Within ML-r2SCAN with HSE06's shift, non-crystalline (SiO2)0.87(MgO)0.093(Al2O3)0.036 (remark: a learned potential made the glass; this method failed a lab check) is found to have an estimated optical band gap (Tauc) of 7.06 eV. Within ML-r2SCAN with HSE06's shift, non-crystalline (Bi2O3)0.739(MgO)0.139(SiO2)0.122 (remark: a learned potential made the glass; this method failed a lab check) is found to have an estimated optical band gap (Tauc) of 3.14 eV. amorphous Y71Hf29 oxide was studied in ML-r2SCAN with HSE06's shift (remark: a learned potential made the glass; this method failed a lab check), where its estimated optical band gap (Tauc) equals 5.40 eV. non-crystalline (ZrO2)0.462(HfO2)0.382(B2O3)0.156 was studied in ML-r2SCAN with HSE06's shift (remark: a learned potential made the glass; this method failed a lab check), where its estimated optical band gap (Tauc) equals 5.32 eV. non-crystalline SiO2–ZrO2–TiO2 (46 mol% SiO2, 31 mol% ZrO2, 23 mol% TiO2) was studied in ML-r2SCAN with HSE06's shift (remark: a learned potential made the glass; this method failed a lab check), where its estimated optical band gap (Tauc) equals 4.56 eV. non-crystalline (Ta2O5)0.343(TiO2)0.571(Bi2O3)0.086 was studied in ML-r2SCAN with HSE06's shift (remark: a learned potential made the glass; this method failed a lab check), where its estimated optical band gap (Tauc) equals 4.14 eV. non-crystalline Zr0.86Hf0.14O1.77N0.15 was studied in ML-r2SCAN with HSE06's shift (remark: a learned potential made the glass; this method failed a lab check), where its estimated optical band gap (Tauc) equals 4.11 eV. Within ML-r2SCAN with HSE06's shift, non-crystalline (TeO2)0.404(TiO2)0.284(ZrO2)0.219(Ta2O5)0.093 (remark: a learned potential made the glass; this method failed a lab check) is found to have an estimated optical band gap (Tauc) of 3.88 eV. Within ML-r2SCAN with HSE06's shift, amorphous Si71Co18Li11 oxide (remark: a learned potential made the glass; this method failed a lab check) is found to have an estimated optical band gap (Tauc) of 4.80 eV. Within ML-r2SCAN with HSE06's shift, non-crystalline Si16As17Te46S21 (at.%) (remark: a learned potential made the glass; this method failed a lab check) is found to have an estimated optical band gap (Tauc) of 0.94 eV. amorphous Sb52As48 was studied in ML-r2SCAN with HSE06's shift (remark: a learned potential made the glass; this method failed a lab check), where its estimated optical band gap (Tauc) equals 0.35 eV. non-crystalline In11Te73S16 (at.%) was studied in ML-r2SCAN with HSE06's shift (remark: a learned potential made the glass; this method failed a lab check), where its estimated optical band gap (Tauc) equals 0.60 eV. Within ML-r2SCAN with HSE06's shift, non-crystalline (Ta2O5)0.552(GeO2)0.272(TiO2)0.128(La2O3)0.048 (remark: a learned potential made the glass; this method failed a lab check) is found to have an estimated optical band gap (Tauc) of 4.64 eV. amorphous Si69Cr31 oxynitride with 30% N was studied in ML-r2SCAN with HSE06's shift (remark: a learned potential made the glass; this method failed a lab check), where its estimated optical band gap (Tauc) equals 3.87 eV. Within ML-r2SCAN with HSE06's shift, amorphous Si56Ge19Se10Te15 (remark: a learned potential made the glass; this method failed a lab check) is found to have an estimated optical band gap (Tauc) of 0.94 eV. Within ML-r2SCAN with HSE06's shift, amorphous Al83Zr9Si5Ba3 oxide (remark: a learned potential made the glass; this method failed a lab check) is found to have an estimated optical band gap (Tauc) of 5.73 eV.